Estimates, from a fitted model

Re: ML-estimated bulk modulus of Cl<sub>3</sub>O<sub>13</sub>TlV<sub>2</sub>
It's 15.2 gigapascals.

Specification: ML-estimated incompressibility of Zr(WS4)2 (P213), 33.1 GPa

Properties of BiClPbS2
ML-estimated volume modulus: 39.8 gigapascals

What's the ML-estimated bulk modulus K of Cu<sub>12</sub>Fe<sub>4</sub>Na? It's 92 gigapascals.

The ML-estimated bulk modulus of Hf<sub>3</sub>P<sub>4</sub> is usually quoted as 140 GPa.

It is known that Hg0.0989Cd0.8905Bi0.0222Se0.9884 (P63mc) has an ML-estimated modulus of compression of 83 GPa.

Using CrOs? Its ML-estimated bulk modulus K is 277 GPa.